# Machine-learning estimates for materials that may not exist

## Ba<sub>3</sub>BiO<sub>3</sub>Cl<sub>3</sub> (I-4), Cl antisite on the Bi site, in the growth environment that most promotes this defect
ML-r2SCAN with HSE06 band edges results
remark: further charges may be stable
ΔH<sub>f</sub> (E<sub>F</sub> = E<sub>VBM</sub> + E<sub>g</sub>/2): 2.16 eV

## MgNiScSbO<sub>6</sub> (R3)
ML-r2SCAN+U, with HSE06's ε∞ results
total (electronic + ionic) dielectric constant: 11.4

## amorphous La55W17Sb16Ti12 oxide
ML-r2SCAN meta-GGA results
remark: a learned potential made the glass
zero-frequency dielectric constant: 19.7

## rhombohedral ZnGeO<sub>3</sub>(0001)/cubic YN(100) heterointerface
ML-r2SCAN+rVV10 with HSE06 band edges results
valence band offset ΔE<sub>v</sub> (positive if lower in YN): -3.40 eV

## IrTe6La3 (R-3c)
ML-r2SCAN+rVV10 results
hole effective mass: 0.71 m_0

## VPd2 on ZnO(10-10)
ML-r2SCAN with HSE06 band edges results
remark: this method failed a lab check
φ<sub>Bn</sub>: -0.15 eV

## As(01-12)/α-In<sub>2</sub>Se<sub>3</sub> monolayer (octahedral In down) junction
ML-r2SCAN+rVV10 with HSE06 band edges results
remark: this method failed a lab check
φ<sub>Bn</sub>: -0.33 eV

## Mg<sub>3</sub>Pt<sub>6</sub>Ga<sub>2</sub>Al intermetallic (I4/mmm)
ML-r2SCAN meta-GGA results
compression modulus: 166 GPa

## fluorite-type UN<sub>2</sub>
ML-r2SCAN+rVV10 results
compression modulus: 275 GPa

## orthorhombic NbB(010) deposited on wurtz-stannite Cu<sub>2</sub>MgSiSe<sub>4</sub>(110)
ML-r2SCAN+rVV10 results
remark: this method failed a lab check
interfacial work of separation: 2.29 J m-2

## monoclinic SrBi<sub>2</sub>O<sub>4</sub>(100) contacted by cubic VH<sub>2</sub>(111)
ML-r2SCAN+rVV10 with HSE06 band edges results
remark: this method failed a lab check
φ<sub>Bn</sub>: 1.02 eV

## tetragonal ZnCN<sub>2</sub>(100) contacted by CrB-type NiB(010)
ML-r2SCAN+rVV10 with HSE06 band edges results
remark: this method failed a lab check
φ<sub>Bn</sub>: 2.86 eV

## KLa5Si12O2N20 (P4)
ML-HSE06 hybrid DFT results
estimated band gap E<sub>g</sub>: 4.31 eV

## MgAl2Se4 (Pnma)
ML-r2SCAN meta-GGA results
r2SCAN-calculated ε<sub>inf</sub>: 5.81

## TiMo<sub>4</sub>Al intermetallic (Imma)
ML-r2SCAN meta-GGA results
compression modulus: 207 GPa

## PbF<sub>2</sub>(111) (fluorite structure) covered by Cu<sub>3</sub>Au(111)
ML-r2SCAN+rVV10 with HSE06 band edges results
φ<sub>Bn</sub>: 2.41 eV